Machine-learning estimates, not calculations

ML-estimated HSE06 gives an iron interstitial beside arsenic on the oxygen site in rutile SnO2 a binding energy of the pair in charge state +2 of 1.06 eV.
surrogate HSE06 predicts that Cd replacing a Hf atom beside an Al_Hf substitution in polar orthorhombic HfO2 (remark: shallow levels aren't counted) has a E(+1/0) − E_VBM of 0.57 eV.
estimated HSE06 gives a complex of substitutional Al on the C sublattice and an extra, interstitial O atom in C (Fd-3m) an energy gain upon Al_C(0) + O_i(0) → Al_C–O_i(0) of 2.07 eV.
estimated HSE06 predicts that substitutional chlorine on the oxygen sublattice paired with lithium at a gallium site in β-Ga2O3 (remark: shallow levels aren't counted) has a +2/+1 thermodynamic level (from VBM) of 0.63 eV.
ML-HSE06 predicts that substitutional Mg on the La sublattice paired with an extra, interstitial O atom in hexagonal La2O3 has a neutral-state association energy of 0.63 eV.
ML-predicted HSE06 predicts that one Zn atom in place of a host Si atom immediately neighbouring a single Re atom replacing Si in β-Si3N4 has a binding energy when E_F lies at mid-gap of 1.43 eV.
ML-predicted HSE06 gives the Ga_S-Na_Zn pair in zinc-blende ZnS (F-43m) a binding energy for all-neutral constituents of 1.78 eV.
ML-estimated HSE06 predicts that a nearest-neighbor pair of a V_Be vacancy and Ti on the Be site in wurtzite BeO has a binding energy with the Fermi level at the valence band's top of -0.52 eV.
estimated HSE06 gives Te occupying one As site immediately neighbouring one Be atom in place of a host Ga atom in zinc-blende GaAs a E_B (neutral) of 1.83 eV.
ML-HSE06 predicts that a single Sb atom replacing Si immediately neighbouring Cl at a site normally held by C in 4H-SiC has a binding energy (positive if they attract) (between neutral defects) of 1.42 eV.
ML-predicted r2SCAN gives interstitial Ni diffusion in GaN (P63mc) (wurtzite, charge +1) a rate-limiting migration barrier of 0.79 eV.
estimated HSE06 predicts that the +1 state of the Na interstitial in MgO (rock-salt) has a diffusion barrier of 1.04 eV.
estimated HSE06 predicts that a nearest-neighbor pair of interstitial Cr and N on the Si site in silicon (remark: shallow levels aren't counted) has a ε(+1/0) − E_V of 0.23 eV.
ML-predicted HSE06 predicts that In on Zr's site next to a vacancy of Si in zircon, ZrSiO4 (remark: shallow levels aren't counted) has a -2/-5 charge-state transition energy above the VBM of 3.3 eV.
ML-r2SCAN predicts that Ru on interstitial sites with charge +1 in zinc-blende CdTe has a migration barrier of 0.57 eV.
estimated HSE06 gives the Fe_i defect as a nearest neighbour of the Mn interstitial in anatase TiO2 (remark: shallow levels aren't counted) a E(+6/+5) − E_VBM of 1.39 eV.
ML-HSE06 gives a nearest-neighbor pair of a Si_N substitution and a Be_Al substitution in w-AlN (remark: shallow levels aren't counted) a E(-1/-2) − E_VBM of 3.53 eV.
estimated HSE06 gives Cu substituting for Zn next to a H atom at an interstitial site in zinc-blende ZnSe (F-43m) a binding energy at E_F = the conduction band's bottom of -0.42 eV.
ML-estimated r2SCAN predicts that vacancy-assisted Sr on B sites (with V_B) with charge -4 in BN (zinc-blende) has a migration enthalpy of 3.67 eV.
ML-HSE06 gives the Lu_Zr-V_Zr complex in HfZrO4 (Pc) (an ordered alloy) a binding energy (positive if they attract) (Lu_Zr(-1) + v_Zr(-2) → Lu_Zr–v_Zr(-3)) of 0.01 eV.
estimated HSE06 gives the Mg_Si-Cl_i pair in sinoite (Si2N2O) (remark: shallow levels aren't counted) a ε(-1/-2) referenced to the valence band edge of 4.09 eV.
estimated HSE06 gives Ca on Zn's site next to Ga on Zn's site in wurtzite ZnO an association energy for Ca_Zn(0) + Ga_Zn(+1) → Ca_Zn–Ga_Zn(+1) of 0.05 eV.
ML-HSE06 gives a Ni interstitial beside a Cu interstitial in bixbyite Y2O3 (remark: shallow levels aren't counted) a +2/+1 ionization level above the VBM of 2.78 eV.
ML-HSE06 predicts that the V_Ge-Cl_i pair in diamond-cubic Ge (Fd-3m) has an energy released by the reaction v_Ge(-3) + Cl_i(+1) → v_Ge–Cl_i(-2) of 2.23 eV.
ML-predicted HSE06 predicts that a complex of an interstitial Fe atom and Be substituting for Ga at nearest-neighbour separation in zinc-blende GaSb has a binding energy of the 0 complex of 0.39 eV.
estimated HSE06 predicts that the Na-on-In substitution immediately neighbouring the Li_In substitutional defect in zinc-blende InP (remark: shallow levels aren't counted) has a transition level for -1/-2 relative to the VBM of 0.63 eV.
ML-HSE06 predicts that a H atom at an interstitial site beside Y replacing an Al atom in θ-Al2O3 (C2/m) has an energy lowering upon pairing, Y_Al(0) + H_i(-1) → Y_Al–H_i(-1) of 0.42 eV.
ML-r2SCAN predicts that P on Ta moving with a neighbouring V_Ta in TaC (Fm-3m) (rock-salt) has a migration barrier of 4.46 eV.
estimated HSE06 predicts that Be substituting for Zr in the first coordination shell of a single Li interstitial in monoclinic ZrO2 has a binding energy (positive if they attract) (Be_Zr(0) + Li_i(+1) → Be_Zr–Li_i(+1)) of 1.19 eV.
ML-r2SCAN predicts that Ru migration by the interstitial mechanism in Y3Al5O12 (Ia-3d) (garnet, charge +4) has a migration barrier of 1.48 eV.
ML-HSE06 gives the Lu_Ga-V_Ga pair in CuAu-I ordered InGaAs2 (P-4m2) (an ordered alloy) (remark: shallow levels aren't counted) a transition level above valence band (-2/-3) of 0.61 eV.
ML-predicted HSE06 predicts that a single Hf atom replacing Ga immediately neighbouring Ba at a site normally held by Ga in zinc-blende GaP has a defect-pair binding energy for Ba_Ga(0) + Hf_Ga(+1) → Ba_Ga–Hf_Ga(+1) of 0.21 eV.